Estimated by a model fitted to DFT

Fm-3m Pt(110) on Pnma SrTa2O6(100) by ML-estimated r2SCAN+rVV10 (remark: this method failed a lab check: work of separation) -> work of separation 1.49 J/m2
R-3m CdCN2(01-12) on Pnma Ca2GeO4(100) by ML-estimated r2SCAN+rVV10 -> work of separation 0.87 J/m2
P6_3/mmc V2AlC(0001) deposited on P-4m2 CdZnTe2(100) [zincblende (110)] by ML-estimated r2SCAN+rVV10 (remark: this method failed a lab check: work of separation) -> work of separation 2.24 J/m2
P-43m Cu3VSe4(100) deposited on P2_1/c Ca3WO6(001) by ML-estimated r2SCAN+rVV10 -> work of separation 1.04 J/m2
P4/mmm NbRu(101) deposited on Cmcm Pd3S(001) by ML-estimated r2SCAN+rVV10 -> work of separation 3.26 J/m2
Pm-3m Ni3Si(110) deposited on P-3m1 CaI2(0001) by ML-estimated r2SCAN+rVV10 (remark: this method failed a lab check: work of separation) -> work of separation 0.63 J/m2
P-3m1 SrMg2Sb2(0001) deposited on P6_3/mmc SrIn2P2(0001) by ML-estimated r2SCAN+rVV10 -> work of separation 1.02 J/m2
P6_3/mmc Mg(0001) deposited on I4_1/amd Sn(110) by ML-estimated r2SCAN+rVV10 -> work of separation 1.31 J/m2
R3m BaTiO3(11-20) deposited on P2_1/c Ca3WO6(010) by ML-estimated r2SCAN+rVV10 -> work of separation 2.45 J/m2
Pnma Ir2Si(010) on R-3m B13C2(01-12) by ML-estimated r2SCAN+rVV10 -> work of separation 3.87 J/m2
Fm-3m Ag(111) deposited on Pm-3m BaMoO3(100) by ML-estimated r2SCAN+rVV10 -> work of separation 1.26 J/m2
I4/mcm CuAl2(211) deposited on P6_3/mmc Re(0001) by ML-estimated r2SCAN+rVV10 -> work of separation 4.23 J/m2
Pm-3m HoHg(100) deposited on Fd-3m LaRu2(100) by ML-estimated r2SCAN+rVV10 -> work of separation 3.38 J/m2
Pm-3m FeNi3(100) deposited on Fm-3m NaH(100) by ML-estimated r2SCAN+rVV10 (remark: this method failed a lab check: work of separation) -> work of separation 1.37 J/m2
I4/mcm W2B(101) deposited on Im-3m Cs(110) by ML-estimated r2SCAN+rVV10 -> work of separation 0.96 J/m2
Cmc2_1 WP2(010) deposited on I4/mcm RbN3(101) by ML-estimated r2SCAN+rVV10 (remark: this method failed a lab check: work of separation) -> work of separation 0.55 J/m2
F-43m AlAs(100) deposited on P-3m1 CaMg2Sb2(0001) by ML-estimated r2SCAN+rVV10 -> work of separation 1.13 J/m2
Cmcm BaPd(010) on I41/amd Sn(110) by ML-estimated r2SCAN+rVV10 -> work of separation 1.44 J/m2
Ir(001) coating on Al-terminated V2AlC(0001) by ML-estimated r2SCAN+rVV10 (remark: this method has passed no lab check, and failed one on pairs that react) -> work of separation 5.46 J/m2
I4/mmm TiH2(101) on F-43m ZnS(100) by ML-estimated r2SCAN+rVV10 (remark: this method failed a lab check: work of separation) -> work of separation 1.08 J/m2
Pm-3m ScPt(111) on P4mm BaTiO3(100) by ML-estimated r2SCAN+rVV10 (remark: this method failed a lab check: work of separation) -> work of separation 2.6 J/m2
Im-3m Nb(110) deposited on P2_1/c La2Si2O7(011) by ML-estimated r2SCAN+rVV10 (remark: this method failed a lab check: work of separation) -> work of separation 1.33 J/m2
P4/mmm FePd(101) deposited on P6_3/mmc CuAlO2(10-10) by ML-estimated r2SCAN+rVV10 (remark: this method failed a lab check: work of separation) -> work of separation 1.14 J/m2
Pm-3m Pd3Sn(100) deposited on Fdd2 PtF4(010) by ML-estimated r2SCAN+rVV10 (remark: this method failed a lab check: work of separation) -> work of separation 1.6 J/m2